Task: estimate the ML-r²SCAN result for SiF4 in P212121.
Answer: m_h 17.5 m_0

Q: What does ML-r²SCAN give for NpBa2KO5 in Immm?
A: The m_h is 14.5 m_0.

Q: What does ML-r²SCAN+rVV10 give for CdLi2GeSe4 in I-42m?
A: The m_h is 0.92 m_0.

Q: What does ML-r²SCAN+U give for SnMnO4 in P2/c?
A: The m_h is 3.22 m_0.

Task: estimate the ML-r²SCAN result for Ca2SbH in Fd-3m.
Answer: m_h 0.51 m_0

Q: What does ML-r²SCAN+rVV10 give for LiCa2ClBr4 in C2/m?
A: The m_h is 2.14 m_0.

Q: What does ML-r²SCAN+rVV10, averaged at 300 K give for LuTiAsO6 in P4/mmm?
A: The average effective mass of holes is 2.06 m_0.

Task: estimate the ML-r²SCAN+rVV10 result for VH20C16BrO4F6 in P-1.
Answer: m_h 22.6 m_0

Q: What does ML-r²SCAN give for KCs3Ag2N2 in P-421m?
A: The m_h is 2.74 m_0.

Task: estimate the ML-r²SCAN result for InAl7Ca8O20 in Pnma.
Answer: m_h 3.09 m_0

Task: estimate the ML-r²SCAN, averaged at 300 K, over all directions result for ZrK2TeO6 in P21.
Answer: average effective mass of holes 4.7 m_0

Task: estimate the ML-r²SCAN+rVV10 result for Ag2KCl3 in Immm.
Answer: m_h 1.02 m_0

Q: What does ML-r²SCAN give for Al2H3F3 in R32?
A: The m_h is 1.78 m_0.

Q: What does ML-r²SCAN give for Ga2LuBO6 in C2/c?
A: The m_h is 3.3 m_0.

Task: estimate the ML-r²SCAN+U+rVV10 result for MoO(HTaO4)·2H2O in P21/c.
Answer: m_h 6.5 m_0

Task: estimate the ML-r²SCAN result for PrCaSrSbO6 in P-1.
Answer: m_h 4.3 m_0

Task: estimate the ML-r²SCAN+rVV10 result for PuCa3BaIBr9 in Cmmm.
Answer: m_h 17.9 m_0

Task: estimate the ML-r²SCAN result for Zn2NbScP2O11 in P-42m.
Answer: m_h 2.94 m_0

Task: estimate the ML-r²SCAN+U result for NaCoMnO4 in Imma.
Answer: m_h 4.0 m_0

Q: What does ML-r²SCAN give for Bi2HoO4Cl in P4/mmm?
A: The m_h is 1.07 m_0.

Q: What does ML-r²SCAN+rVV10 give for ScLuO2Br2 in Pmm2?
A: The m_h is 1.14 m_0.

Q: What does ML-r²SCAN+U+rVV10 give for ScMnCsCl6 in C2?
A: The m_h is 16.7 m_0.

Q: What does ML-r²SCAN+rVV10 give for C14H8CuN8 in Cc?
A: The m_h is 14.6 m_0.

Q: What does ML-r²SCAN give for Al2Zr2GeO12B2 in Fm-3m?
A: The m_h is 2.85 m_0.

Task: estimate the ML-r²SCAN+U+rVV10 result for TiScNa2Cl8 in I-42m.
Answer: m_h 13.8 m_0

Q: What does ML-r²SCAN give for CuSrKH4 in P21/m?
A: The m_h is 3.2 m_0.

Task: estimate the ML-r²SCAN+rVV10 result for Cs2Fr3H5 in C2/m.
Answer: m_h 0.89 m_0

Q: What does ML-r²SCAN give for thallium leucite (AlTlSi2O6)?
A: The m_h is 6.9 m_0.

Q: What does ML-r²SCAN+rVV10 give for Ag2Tl2I3Br in P1?
A: The m_h is 1.07 m_0.

Task: estimate the ML-r²SCAN result for Be3ZnSe4 in R3m.
Answer: m_h 0.63 m_0

Q: What does ML-r²SCAN give for VLi5O4F2 in Amm2?
A: The m_h is 4.0 m_0.

Task: estimate the ML-r²SCAN+U result for NiFe2O10Nb2 in P-1.
Answer: m_h 3.6 m_0